Calculated results with some random noise added

approximate hybrid DFT (HSE06) run on 2H-WSe2, pair made of a substitutional O impurity at the Se site and a substitutional Re impurity at the W site (remark: the donor level of Re_W is probably too deep) finished: E_bind for neutral defects (> 0 is attractive) = -0.25 eV
approximate hybrid DFT (HSE06) run on hexagonal BN, pair made of a B antisite on the N site and a substitutional Be impurity at the B site finished: E_bind for B_N′ + Be_B′ ⇌ (B_N–Be_B)′′ (> 0 is attractive) = -1.02 eV
approximate hybrid DFT (HSE06) run on ZnO, pair made of a substitutional Cl impurity at the O site and a substitutional S impurity at the O site finished: E_bind for Cl_O• + S_O× ⇌ (Cl_O–S_O)• (> 0 is attractive) = 0.09 eV
approximate hybrid DFT (HSE06) run on GaN, pair made of a substitutional Sn impurity at the Ga site and a N-site vacancy finished: E_bind for Sn_Ga• + V_N′ ⇌ (Sn_Ga–V_N)× (> 0 is attractive) = 1.67 eV